LaAu₇Al₅ (No. 44)
functional: ML-r²SCAN
free-carrier plasma frequency: 4.07 eV

film of SrSn₂As₂(0001) [R3̄m] on Al₄CO₄(010) [Cmc2₁]
functional: ML-r²SCAN+rVV10 with HSE06 band edges
remark: this method failed a lab check
electron injection barrier: 1.26 eV

(SnO₂)₀.₆₃₄(GeO₂)₀.₂₉(In₂O₃)₀.₀₇₅ glass
functional: ML-r²SCAN+rVV10
remark: a learned potential made the glass
mass density ρm: 6.06 g/cm^3

InₓAl₁₋ₓP (x = 0.875)/In₀.₆₈₇₅Al₀.₃₁₂₅As₀.₅P₀.₅ on a (001) In₀.₁₈₇₅Ga₀.₈₁₂₅Sb substrate
functional: ML-HSE06 + spin-orbit coupling
remark: this method failed a lab check
valence band offset ΔEv (positive if lower in In₀.₆₈₇₅Al₀.₃₁₂₅As₀.₅P₀.₅): -0.10 eV

ScV₂Ga₂AsO₁₂ (No. 12)
functional: ML-r²SCAN
hole effective mass mp*: 3.2 m_0

Ni(001) on fluorite-type CaF₂(111)
functional: ML-r²SCAN+rVV10 with HSE06 band edges
electron injection barrier: 3.67 eV

SiO₂(100) [P4₁2₁2]/SrGd₂O₄(100) [Pnma], fit 2
functional: ML-r²SCAN+rVV10 with HSE06 band edges
remark: 4f levels left out
valence band offset ΔEv (positive if lower in SrGd₂O₄): -1.94 eV

Ga₇Si₁₃Te₆Se₇₄ glass
functional: an ML model of a learned potential
ρ_mass: 3.92 g/cm^3

monolayer BiOBr on VTe2
functional: ML-r²SCAN+rVV10 with HSE06 band edges
remark: this method failed a lab check
electron injection barrier: -0.01 eV

HgBeS₂ (No. 122)
functional: ML-r²SCAN
isotope-pure κph at T = 300 K, averaged over directions (BTE, r2SCAN): 1.89 W/(m·K)

amorphous HfO₂ with a crystalline TaTi overlayer, with 4.5 O/nm² at the interface
functional: ML-r²SCAN
remark: a learned potential made the glass; this method failed a lab check
effective work function: 3.74 eV

amorphous Zr57Fe26Hf10Si7 oxynitride with 35% N
functional: ML-r²SCAN+rVV10
remark: a learned potential made the glass
ΔEf: -2.58 eV atom⁻¹

Al₀.₃₆Sc₀.₃₄Si₀.₁₇Ba₀.₁₃O₁.₁₈₂N₀.₂₂₅ glass
functional: ML-r²SCAN
remark: a learned potential made the glass
εs: 12.3

crystalline ScZr on amorphous HfSiO4 with 2 O/nm² between them
functional: ML-r²SCAN
remark: a learned potential made the glass
work of separation with slabs frozen at the interface geometry: 3.19 J/m2

Ni3Ga2 (R-3m)
functional: ML-r²SCAN
free-carrier plasma frequency: 4.93 eV

Sc₄Pt₂Sn (No. 166)
functional: ML-r²SCAN
shear modulus of elasticity: 35.2 GPa